Task: estimate the ML model of the study of adsorption in HSE06+D4 (starting from r2SCAN's structures) result for Ag2CoAlO4(10-10) in P-3m1.
Answer: ΔE_ads(CO) at the HSE06-D4 level -0.94 eV

Q: What does an ML model of the study of adsorption in HSE06+D4 (starting from r2SCAN's structures) give for Zr5Ge3N(11-22) in P6_3/mcm?
A: The ΔE_ads of O (HSE06-D4) is -2.97 eV.